{"formula": "BaZn2As2", "sg": "I4/mmm", "case": "(103) surface, from the bulk band edges", "xc": "ML-DFT-r2SCAN", "IP [eV]": 3.69}
{"formula": "scandium arsenide", "sg": "F-43m", "case": "As self-interstitial", "xc": "ML-DFT-HSE06", "remark": "further charges may be stable", "(0/1+) thermodynamic transition level above the valence band edge [eV]": 0.88}
{"formula": "TaNiMo", "sg": "Imm2", "xc": "ML-DFT-r2SCAN", "predicted bandgap energy [eV]": 0.00}
{"formula": "crystalline Mo3VC4/HfO2 interface, with 2 interfacial O atoms per nm²", "xc": "ML-DFT-r2SCAN", "remark": "a learned potential made the glass; this method failed a lab check", "effective work function [eV]": 4.18}
{"formula": "HfSi2P4", "sg": "R3m", "xc": "ML-DFT-HSE06", "high-frequency dielectric constant ε∞": 11.4}
{"formula": "Hf3V4O16", "sg": "P-1", "xc": "ML-r2SCAN+U and HSE06", "εs": 18.3}
{"formula": "lithium diselenide", "sg": "P-62m", "xc": "ML-r2SCAN and r2SCAN+rVV10", "εs": 12.7}
{"formula": "Be7Zn2CdHg14Te24", "sg": "F-43m", "case": "Hg and Zn on each other's sites, charge: 0", "xc": "ML-r2SCAN+rVV10", "E_f (close antisite pair) [eV]": -0.07}
{"formula": "KLiGe2O5", "sg": "P2_1", "xc": "ML-DFT-r2SCAN", "high-frequency dielectric constant ε∞": 2.73}
{"formula": "SiYLaOxNy glass (Si:Y:La = 86:9:5, O:N = 93:7)", "xc": "an ML model of a learned potential", "volumetric mass density [g/cm3]": 2.73}
{"formula": "Sc4Zn3Ga", "sg": "R-3m", "case": "(01-12) surface", "xc": "ML-DFT-r2SCAN", "surface energy σ [J m⁻²]": 1.56}
{"formula": "Zr2PaO6", "sg": "Pbcn", "xc": "ML-r2SCAN+U", "predicted bandgap energy [eV]": 1.04}